Properties predicted by machine learning for possibly hypothetical materials (not simulated directly)

formula, space group, theory, remark, result
amorphous Hf0.8Zn0.2O1.1N0.47/4H-SiC gate stack, -, ML-r²SCAN with hybrid band edges, a learned potential made the glass; this method failed a lab check, electron tunneling barrier 0.09 eV
Ir(001) on LiYF4(101) (scheelite structure), -, ML-r²SCAN+rVV10 with HSE06 band edges, -, n-type barrier height 4.91 eV
Mg2InSbO6, P21/m, ML-r²SCAN, -, predicted electronic band gap 2.63 eV
In0.8125Ga0.1875As/InAs0.125P0.5625Sb0.3125 on GaSb(110), -, ML-HSE06+SOC, this method failed a lab check, conduction band offset E_c(second layer) − E_c(first layer) 0.41 eV